Within ML-DFT (r2SCAN), a solid solution of aluminum in ruthenium at a temperature of 900 K is found to have a free energy of segregation to grain boundaries of -0.36 eV.